The numbers that follow are not calculations or measurements: all are machine-learned estimates of what the specified method would give. Some random noise has been added.

Estimated r2SCAN puts the segregation energy (energy change on moving the dopant from inside the semiconductor to its most stable interface site) for the As-on-Si substitution at the junction of Y3Ge5 and Si(111) (remark: an idealized interface) at -0.3 eV.
Property: work of adhesion (energy per area to part the interface into relaxed surfaces, leaving the impurity where the energy is lower); system: a layer of Ag(001) on a substrate of TaSi2(0001) (C40 structure) with 1.3e15 Zr atoms per square centimetre sandwiched between them (remark: this method has passed no lab check, and failed one on pairs that react); estimated r2SCAN+rVV10 value: 2.58 J/m².
Evaluating the segregation energy (dopant energy at the best interface site minus that inside the semiconductor) for an interstitial Ag atom at the buried interface of Hf5Si3-covered Si(111) (remark: an idealized interface) with estimated r2SCAN gives -1.0 eV.
Estimated r2SCAN | a single Be atom replacing Si at the interface that Si(110) forms with W (bcc) (remark: an idealized interface) | dopant segregation energy (best interface site relative to the semiconductor interior, negative if the interface is preferred) | -1.5 eV
Going by estimated HSE06, the neutral-pair binding energy (positive when the pair is more stable than its separate neutral parts) for the first-neighbour pair formed by the S_O substitutional defect and the P-on-O substitution in α-quartz SiO2 should be 0.7 eV.
The value we adopt for the estimated HSE06 binding energy (energy released when two neutral defects form a neutral pair) of Cl at an interstitial site directly beside a vacancy on the Zr sublattice in ZrO2 is 4.66 eV.
Within estimated r2SCAN, the solute segregation energy (energy with the dopant at its preferred interface site less that with it in the semiconductor) for a single In atom replacing Si at the interface of Si(001) with an overlayer of HfRu (remark: an idealized interface) comes to -1.3 eV.
Within estimated HSE06, the neutral-pair binding energy (positive when the pair is more stable than its separate neutral parts) for one C atom in place of a host O atom in the first coordination shell of B at an interstitial site in wurtzite ZnO comes to about 3.8 eV.
